ML estimates for materials that may not exist.

ML-r2SCAN+rVV10 run on Ca(001)/BN(110) (zinc blende structure) stack (remark: this method failed a lab check) finished: work of interfacial separation per unit area = 1.13 J m-2